Output of a DFT surrogate for known or invented materials

When the cubic YSb(100)/orthorhombic MgGeN<sub>2</sub>(010) interface, fit 3 is calculated with ML-r²SCAN+rVV10 (remark: this method failed a lab check), the work of separation is 1.1 J/m².
When Pnma CoB(001) on P4/mmm TaRu(101) is calculated with ML-r²SCAN+rVV10 (remark: this method failed a lab check), the work of separation is 4.9 J/m².
When R-3 ZnSnF6(01-12) on Fm-3m Li2O(111) is calculated with ML-r²SCAN+rVV10 (remark: this method failed a lab check), the work of separation is 0.4 J/m².
We ran ML-r²SCAN+rVV10 on the hexagonal CrSb(10-10)/tetragonal BaTiO<sub>3</sub>(110) interface (remark: this method failed a lab check) and found that its work of separation is 0.9 J/m².
We ran ML-r²SCAN+rVV10 on the γ′-Cu<sub>3</sub>Al(100)/hexagonal CrSb(10-10) interface (remark: this method failed a lab check) and found that its work of separation is 1.9 J/m².
We ran ML-r²SCAN+rVV10 on the monoclinic Nb<sub>2</sub>O<sub>5</sub>(001)/cubic TiNiSn(110) interface (remark: this method failed a lab check) and found that its work of separation is 1.8 J/m².
We ran ML-r²SCAN+rVV10 on the rhombohedral CaCN<sub>2</sub>(01-12)/cubic GaN(100) interface (remark: this method failed a lab check) and found that its work of separation is 1.7 J/m².
We ran ML-r²SCAN+rVV10 on P6/mmm VB2(10-12) on I41md TaAs(001) (remark: this method failed a lab check) and found that its work of separation is 5.0 J/m².